Machine-learning estimates, not calculations

Within surrogate r²SCAN+rVV10, the Hf(0001)/Hf-terminated SrHfO3(010) interface (remark: this method failed a lab check: a work of adhesion's change between two substrates) is found to have a work of separation of 2 J/m².
Within surrogate r²SCAN+rVV10, Pm-3m Rb3AuO(110) with a Pm-3m ZrRu(110) overlayer (remark: this method failed a lab check: work of separation) is found to have a work of separation of 1.8 J/m².
P4/nmm BiOF(001) with a C2/m CuAl(001) overlayer was studied in surrogate r²SCAN+rVV10 (remark: this method failed a lab check: work of separation), where its work of separation equals 1.5 J/m².
Pnma GeS(100) with an I4/mmm Pr2O2Te(101) overlayer was studied in surrogate r²SCAN+rVV10, where its work of separation equals 0.5 J/m².
P6222 NbGe2(10-10) on P-3m1 PtSe2(0001) was studied in surrogate r²SCAN+rVV10, where its work of separation equals 1.2 J/m².
Within surrogate r²SCAN+rVV10, P213 PtAl(110) on P63/mcm Hf5Si3(10-10) is found to have a work of separation of 4.2 J/m².
Within surrogate r²SCAN+rVV10, R-3m KPrTe2(10-14) with a Fm-3m SrCl2(110) overlayer is found to have a work of separation of 0.5 J/m².
Within surrogate r²SCAN+rVV10, Fm-3m Ir(111) on F-43m YNiSb(110) (remark: this method failed a lab check: work of separation) is found to have a work of separation of 3.4 J/m².
Within surrogate r²SCAN+rVV10, the Pt(111)/ZrC(110) interface (remark: this method has passed no lab check, and failed one on pairs that react) is found to have a work of separation of 4.9 J/m².
Pm-3m LaPd3(110) with a Pm-3m ScAl3(100) overlayer was studied in surrogate r²SCAN+rVV10, where its work of separation equals 3.7 J/m².
Within surrogate r²SCAN+rVV10, Fd-3m Ge(110) with a Fm-3m Rb2PtCl6(110) overlayer is found to have a work of separation of 0.6 J/m².
Within surrogate r²SCAN+rVV10, C2/c BiVO4(11-1) with a P6/mmm AlB2(0001) overlayer (remark: this method failed a lab check: work of separation) is found to have a work of separation of 1.4 J/m².
Cmcm ZrTe5(010) with a Cmcm HfTe5(010) overlayer was studied in surrogate r²SCAN+rVV10, where its work of separation equals 0.3 J/m².
R-3m CuInO2(01-12) on F-43m CdS(110) was studied in surrogate r²SCAN+rVV10, where its work of separation equals 1.1 J/m².
I4/mmm Th2N2Te(101) with a Pm-3n W(110) overlayer was studied in surrogate r²SCAN+rVV10 (remark: this method failed a lab check: work of separation), where its work of separation equals 2.7 J/m².
P42/mnm ZnF2(110) with a C2/m Nb2Se(100) overlayer was studied in surrogate r²SCAN+rVV10 (remark: this method failed a lab check: work of separation), where its work of separation equals 0.9 J/m².
Pm-3m SrMnO3(100) on P63mc GaN(11-20) was studied in surrogate r²SCAN+rVV10, where its work of separation equals 3 J/m².
Pbam PbZrO3(100) with a F-43m BAs(110) overlayer was studied in surrogate r²SCAN+rVV10, where its work of separation equals 0.7 J/m².
I-42d CuGaS2(110) with a Cc Cu2SnS3(010) overlayer was studied in surrogate r²SCAN+rVV10, where its work of separation equals 1.2 J/m².
R-3m NaHF2(01-12) with a Pnma PtGe(001) overlayer was studied in surrogate r²SCAN+rVV10 (remark: this method failed a lab check: work of separation), where its work of separation equals 0.3 J/m².
Pm-3m NbIr3(100) with a P63/mcm Ti5Si3(0001) overlayer was studied in surrogate r²SCAN+rVV10, where its work of separation equals 5.1 J/m².
Within surrogate r²SCAN+rVV10, Pa-3 PdAs2(100) on I4/mmm Pt2Si(112) is found to have a work of separation of 1.9 J/m².
Pm-3m TaIr3(100) with a P63/mcm Ti5Si3(10-10) overlayer was studied in surrogate r²SCAN+rVV10, where its work of separation equals 5.5 J/m².
the Cu(111)/Ti-terminated Ti2SnC(0001) interface was studied in surrogate r²SCAN+rVV10 (remark: this method has passed no lab check, and failed one on pairs that react), where its work of separation equals 4.2 J/m².